To the reader: each result here is what a machine-learned model estimates the named functional would give, not a calculation or measurement. Some random noise has been added.

Density functional theory with ML-estimated HSE06 puts the binding energy (neutral pair relative to its separate neutral parts, positive if bound) for Br occupying one O site and the Zn-on-Ga substitution in adjacent positions in the β-Ga2O3 lattice at about 4.2 eV.
Within ML-estimated HSE06, the neutral-pair binding energy (positive when the pair is more stable than its separate neutral parts) for zinc-blende AlAs containing interstitial Ru and Cu occupying one Al site as nearest neighbours comes to 2.5 eV.
Next is a layer of Sn(100) on a substrate of Pd2Si(11-21) (Fe2P structure) with 5.6e14 B atoms per square centimetre sandwiched between them (remark: not checked against measurements), where ML-estimated r2SCAN puts the work of separation after relaxation at 1.2 J/m².
Q: What is the ML-estimated r2SCAN work of separation after relaxation for a film of Pd(111) on TiO2(101) (rutile structure) with Mg impurities at 6.0e14 cm⁻² at the interface (remark: not checked against measurements)? A: about 1.7 J/m².
Applied to the amorphous TiO2/Si(001) heterointerface hosting substitutional Bi (remark: an idealized interface; a learned potential made the glass), ML-estimated r2SCAN gives the dopant segregation energy (positive if the dopant prefers the semiconductor interior to every interface site) as -0.4 eV.
System: the interface between Sn(100) and β-YF3-type YF3(010) containing Mg at an areal density of 12.7 nm^-2 (remark: this method failed a lab check: a work of adhesion's change between two substrates); functional: ML-estimated r2SCAN+rVV10; relaxed work of separation (cost per unit area of detaching the film, with the impurity on the more favourable face): 0.65 J/m2.
For reference, the ML-estimated HSE06 pairwise binding energy for Fe on the W sublattice immediately neighbouring the S vacancy in bulk 2H-WS2 (remark: all defects neutral) is about 1.7 eV.
In the ML-estimated r2SCAN+rVV10 description of Ag(001) bonded to paratellurite-type TeO2(101) with C at 2.3 atoms per nm² in between (remark: this method failed a lab check: a work of adhesion's change between two substrates), the interfacial work of separation (both surfaces relaxed, impurity retained by the one that binds it more strongly) is 0.41 J/m².
The ML-estimated HSE06 prediction for the defect-pair binding energy of the 1NN complex of Pt substituting for Si with a single Ni atom replacing Si in SiGe, ordered as zinc blende (the real alloy is random) (remark: all defects neutral) is 0.04 eV.
For Fe on the La sublattice in the first coordination shell of the Cr_i defect in La2O3 (remark: all defects neutral), the binding energy at the ML-estimated HSE06 level of theory is about 3.9 eV.
Using ML-estimated r2SCAN+rVV10, we find that the interfacial work of separation for TiAl(101) on HfO2(210) (polar orthorhombic hafnia structure) with an amount of S equivalent to 2/3 ML trapped beneath the film (remark: this method failed a lab check: a work of adhesion's change between two substrates) is 1.1 J/m².
According to ML-estimated HSE06, the pairing energy (isolated neutral defects minus neutral pair, positive if bound) for the O monovacancy as a nearest neighbour of substitutional Bi on the Be site in wurtzite BeO equals 3.9 eV.
The ML-estimated HSE06 prediction for the pair binding energy (neutral charge states, negative if unbound) of the nearest-neighbour pair of Be occupying one Ce site and the Ag interstitial in fluorite CeO2 is 4.50 eV.
With exchange and correlation described by ML-estimated r2SCAN, the impurity-modified work of separation for the Pd(001)/ZrO2(110) (polar orthorhombic hafnia structure) interface after the addition of 3.6e14 atoms/cm² of N (remark: not checked against measurements) is 0.7 J/m2.
